Estimates, from a fitted model

For each compound: ML-estimated dielectric constant; ML-estimated highest zone-center phonon frequency [cm⁻¹]; ML-estimated linear expansion coefficient [10⁻⁶/K]
BaZrTa₂O₈ (P2/c) 37.0 910 6.2
CrCoTeO6 13.1 800 7.5
Tl₁.₆Na₀.₄Se (P3̄m1) 35.2 170 26.8
Sr0.54Ca0.46MnO3 37.3 730 13.3
TbMgO₃ 17.4 650 9.5
Sr0.6Ba1.4TlCuO5.24 20.6 630 12.3
PF₃ 5.1 910 35.9
Pb4BaTa4O15 (P-3m1) 178 820 8.7
TbNbSnO6 20.0 810 6.4
Sr5V2Nb2O15 17.0 920 10.6
PtSe₄Sn 19.6 240 12.1
O₃TbY 18.0 620 8.7
Sr3CaHfSe3O15 10.5 910 12.7
Ca₃Cu₂(IO₂)₂ 10.6 620 17.2
Br₃EuH₆O₃ 6.3 2600 21.5
SrTb₂SnGe₃O₁₂ 12.2 880 5.4
DyInO3 12.4 620 7.9
Li₂Al₃Co₂As₅ 18.4 420 13.0
Ti2ZnNiS6 24.9 410 14.3
LiBrF₄ 5.2 610 39.1
SrBaB₅H₂ClO₁₀ 7.5 2400 15.6
Li₂Zn₀.₉Mn₀.₁SiO₄ 7.0 930 10.5
NaTaZnO₄ 14.0 810 12.2
GdTa₃Zn₃O₁₂ 22.5 850 6.3
Rb₂PtO₂ 9.6 520 21.1
NdGd0.1Sc0.9O3 24.9 670 8.5
S0.95Se0.05 (R-3) 6.2 520 30.5
La₀.₅₆Sr₁.₄₄MnO₄ 23.4 690 11.5
MnHfP₂O₈ 9.6 1200 5.8
SnGe₃O₈ 14.0 880 5.3
FeGePO₆ 9.5 1200 6.0
Nd₃FeO₆ 17.9 640 8.9